Estimated by a model fitted to DFT

Task: estimate the ML-r²SCAN+rVV10 result for I4/mcm CuAl2(211) on P-3m1 Sc2C(10-10).
Answer: work of separation 2.59 J/m²

Task: estimate the ML-r²SCAN+rVV10 result for cubic CoSi(110)/monoclinic HfSe$_{3}$(001) (remark: this method failed a lab check: work of separation).
Answer: work of separation 0.72 J/m²

Task: estimate the ML-r²SCAN+rVV10 result for trigonal TiSe$_{2}$(0001)/tetragonal PbF$_{4}$(001) (remark: this method failed a lab check: work of separation).
Answer: work of separation 0.31 J/m²

Q: What does ML-r²SCAN+rVV10 give for cubic NbC(100)/hexagonal Tc(0001)?
A: The work of separation is 3.52 J/m².